Predictions of a model fitted to DFT for real and hypothetical materials (not simulated directly):

KTlCu2F6 (I422) | ML-r2SCAN+U and HSE06 | electronic permittivity: 2.7
BaSc2Zr3O10 (P2_1/m) | ML-r²SCAN | electronic permittivity: 4.3